Surrogate-model predictions

Calculations on Im-3m W(100) on I4/mmm Rb2CaH4(001) with ML-r2SCAN+rVV10 (remark: this method failed a lab check: work of separation) yield a work of separation (WoS) of 0.8 J/m^2.
Calculations on Fm-3m Co(111) on R-3c NaNO3(0001) with ML-r2SCAN+rVV10 (remark: this method failed a lab check: work of separation) yield a work of separation (WoS) of 1.5 J/m^2.
With ML-r2SCAN+rVV10, we obtain for body-centered tetragonal In(001)/tetragonal Mo2B(211) a work of separation (WoS) of 2.6 J/m^2.
With ML-r2SCAN+rVV10, we obtain for fcc Pd(111)/orthorhombic Pd3S(001) a work of separation (WoS) of 2.6 J/m^2.